ML-HSE06 predicts that zirconium pyrophosphate (No. 1) has an electronic permittivity of 2.62. ML-PBE0 gives NaScZr2O6 (No. 148) an electronic permittivity of 3.39. ML-r2SCAN gives Ca3TiNb4O15 (No. 7) an electronic permittivity by r2SCAN of 4.97. ML-HSE06 predicts that lithium pyrophosphate (No. 2) has an electronic permittivity of 2.29. ML-r²SCANh gives LiZn2InO4 (No. 139) an electronic permittivity of 4.14. ML-HSE06 predicts that arsenic telluride (No. 62) has an electronic permittivity of 22.3. ML-HSE06 gives PbCrIO6 (No. 149) an electronic permittivity of 4.27. ML-r2SCAN gives LaAlF6 (No. 25) an electronic permittivity by r2SCAN of 2.33. ML-r2SCAN gives ordered SiMo0.5W1.5O8 (No. 167) an electronic permittivity of 4.41. ML-r2SCAN gives Ba3ZnGeN4 (No. 52) an electronic permittivity of 6.23. ML-HSE06 gives NiSb3O6 (No. 2) an electronic permittivity of 4.56. ML-r2SCAN gives barium hexafluoroplatinate (No. 225) an electronic permittivity by r2SCAN of 2.15. ML-r2SCAN gives CaHgSi2P4 (No. 4) an electronic permittivity of 10.1. ML-r2SCAN gives Pr3Si2O7Br3 (No. 4) an electronic permittivity of 3.73. ML-r2SCAN gives Er2ZnS4 (No. 62) an electronic permittivity by r2SCAN of 5.51. ML-r²SCAN and r²SCAN+rVV10 gives ZnHg2Te3 (No. 166) an electronic permittivity of 12.2. ML-r2SCAN predicts that BaYCuSe2Te (No. 63) has an electronic permittivity of 7.02. ML-HSE06 gives Sr3Gd4O9 (No. 155) an electronic permittivity of 3.60. ML-r2SCAN predicts that Zn2InSbTe2 (Pmn21) has an electronic permittivity by r2SCAN of 9.8. ML-r2SCAN gives K6CaBr2Cl6 (No. 225) an electronic permittivity by r2SCAN of 2.29. ML-r²SCAN+U and HSE06 predicts that MnHfSnO6 (No. 102) has an electronic permittivity of 5.13. ML-HSE06, on the structure from r²SCAN gives CeYAl2O6 (No. 155) an electronic permittivity of 3.91. ML-r²SCAN and r²SCAN+rVV10 predicts that ZnIn2Te3Se (No. 1) has an electronic permittivity of 8.4. ML-r2SCAN predicts that Ba2ZnSn2OS6 (No. 113) has an electronic permittivity of 4.72. ML-HSE06 gives ZnZrF6 (Pbca) an electronic permittivity of 2.23. ML-r2SCAN gives Ba6B6Pb6I2O21 (No. 20) an electronic permittivity by r2SCAN of 4.10. ML-r²SCANh gives ordered Zn0.5Hg0.5SiAg2S4 (No. 82) an electronic permittivity of 5.81. ML-HSE06 predicts that lanthanum niobate (No. 14) has an electronic permittivity of 4.52. ML-r2SCAN gives PuCuF6 (No. 148) an electronic permittivity by r2SCAN of 3.11. ML-r²SCAN+U and HSE06 predicts that MnCo2(HPO3)3 (No. 8) has an electronic permittivity of 2.86. ML-HSE06 gives LiNaSe (No. 62) an electronic permittivity of 4.04. ML-r2SCAN predicts that TlReO4 (I41/a) has an electronic permittivity by r2SCAN of 3.67.